ML-HSE predicts that Mg on Li's site in Li2Pt(IO3)6 in P3 (remark: further charges may be stable) has a transition level below conduction band (0/-1) of 0.89 eV. ML-r²SCAN predicts that orthorhombic Ba3CdPu2O9 (barium cadmium plutonium oxide) in P2_12_12_1 has a hole Frohlich coupling of 6.4. ML-r²SCAN+rVV10 gives monoclinic Ba2CaLaTe4 (barium calcium lanthanum telluride) in P2/m a least unscreened plasma energy over polarisations of 2.68 eV. ML-r²SCAN+rVV10 predicts that hexagonal Rb5Pb3I12 (rubidium lead iodide) in P-62m has a states at Fermi level with spin-orbit coupling of 0.427 per eV per atom. ML-r²SCAN predicts that triclinic Rh2Al3Ge5 (rhodium aluminum germanide) in P-1 has a net magnetic moment of 0.000 μB per atom. ML-r²SCAN gives trigonal Mg-Rh-Au compound Mg6Rh2Au in P-3m1 a states at Fermi level of 0.429 per eV per atom. ML-r²SCAN gives BaRhBe in P213 an interband ε2 (0.5 eV) of 26.4. ML-r²SCAN+rVV10 predicts that CaTiO3 (010) [Pnma] covered by ZrO2 (110) [P2_1/c] has an interface dipole of -0.51 eV.